ML estimates for possibly hypothetical materials.

ML-DFT-r2SCAN predicts that Ti4ZnCuPd5Rh5 (No. 8) has an energy of formation of -0.65 eV per atom. ML-DFT-r2SCAN gives Nd2H4Se (R-3m) an energy of formation of -1.13 eV per atom. ML-DFT-r2SCAN gives LiCu2NbS4 (No. 82) an energy of formation of -0.88 eV per atom. ML-DFT-r2SCAN predicts that Sc7V8MoO32 (No. 5) has an energy of formation of -3.01 eV per atom.